These calculated values have been blurred a little, so none is exact.

Turning to a hexagonal La(0001)/AgGaTe₂(101) stack (remark: this method failed a lab check: a barrier's change between two metals on one substrate), the approximate r²SCAN+rVV10 with HSE06 band edges EF − Ev at the interface amounts to 0.7 eV.
Our approximate r²SCAN with hybrid band edges estimate of the hole tunneling barrier for a ML MoS₂ channel with an a-Hf₀.₉B₀.₁O₁.₉₅ dielectric (remark: a learned potential made the glass; this method failed its lab check) is 2.2 eV.
System: ErPt3 on Si(110) (remark: this method failed its lab check; 4f levels left out); functional: approximate r²SCAN with HSE06 band edges; EF − Ev at the interface: 0.57 eV.
For a system consisting of NbCr₂ deposited on AlN(101̄0) (remark: this method failed its lab check), the approximate r²SCAN with HSE06 band edges EF − Ev at the interface is 3.3 eV.
For a Ti₃AlC₂(0001)/PbSe(100) stack (remark: this method failed a lab check: a barrier's change between two metals on one substrate), the EF − Ev at the interface at the approximate r²SCAN+rVV10 with HSE06 band edges level of theory is about 0.07 eV.
The short answer is that the approximate r²SCAN with HSE06 band edges EF − Ev at the interface for Sc on SiGe(110) is about 1.1 eV.
Applied to HfSi2 on GaP(001) (remark: this method failed a lab check: a barrier's change between two contacts on one III–V crystal; this method failed a lab check: a barrier's change between two nitrides or other such compounds on Si or Ge), approximate r²SCAN with HSE06 band edges gives the EF − Ev at the interface as about 1.0 eV.
Question: For a CuSe₂(101)/GeSe(100) stack (remark: this method failed a lab check: a barrier's change between two metals on one substrate), what is the EF − Ev at the interface in approximate r²SCAN+rVV10 with HSE06 band edges? Answer: about -0.30 eV.
Approximate r²SCAN+rVV10 with HSE06 band edges predicts the EF − Ev at the interface for a NbAu₂(101̄0)/LaOS(110) stack (remark: this method failed a lab check: a barrier's change between two metals on one substrate) to be about 1.41 eV.
Question: For a-HfO₂ with a crystalline MoN metal gate, with 2 O/nm² at the interface (remark: a learned potential made the glass; doubtful), what is the EF − Ev at the interface in approximate r²SCAN with HSE06 band edges? Answer: about 3.6 eV.
Modelling Cu₂As deposited on InAlP₂(110) (remark: this method failed its lab check) with approximate r²SCAN with HSE06 band edges, one finds that the EF − Ev at the interface is about 0.6 eV.
For TiIr₃ deposited on 6H-SiC(0001̄) (remark: this method failed its lab check), the EF − Ev at the interface at the approximate r²SCAN with HSE06 band edges level of theory is about 1.86 eV.
We consider a Co₂MnSi(110)/tetragonal BaTiO₃(110) stack (remark: this method failed a lab check: a barrier's change between two metals on one substrate), for which the approximate r²SCAN+rVV10 with HSE06 band edges EF − Ev at the interface is 3.18 eV.
Note on TiFe deposited on Si(110) (remark: this method failed its lab check): EF − Ev at the interface with approximate r²SCAN with HSE06 band edges is 0.47 eV.
Using approximate r²SCAN+rVV10 with HSE06 band edges, we find that the EF − Ev at the interface for monolayer Bi2Se3 on Os(0001) (remark: the sheet didn't stay whole; this method failed a lab check: a barrier's change between two contacts, against spectra) is about 1.12 eV.
In the approximate r²SCAN+rVV10 with HSE06 band edges description of a VB₂(101̄1)/ZnSb(001) stack (remark: this method failed a lab check: a barrier's change between two metals on one substrate), the EF − Ev at the interface is about 0.1 eV.
Q: What is the approximate r²SCAN+rVV10 with HSE06 band edges EF − Ev at the interface for P63/mmc Ti(0001) on R-3m CaGa2As2(10-14) (remark: this method failed a lab check: a barrier's change between two metals on one substrate)? A: 0.37 eV.
What does approximate r²SCAN with hybrid band edges give for the hole tunneling barrier of amorphous HfTiO4 on InAlAs2 (remark: a learned potential made the glass; this method failed its lab check)? 3.2 eV.
